{"compound": "CaZnF₄(112) (I4₁/a) with an Os(0001) (P6₃/mmc) overlayer", "method": "ML-r2SCAN+rVV10", "remark": "this method failed a lab check", "work of separation [J/m2]": 0.96}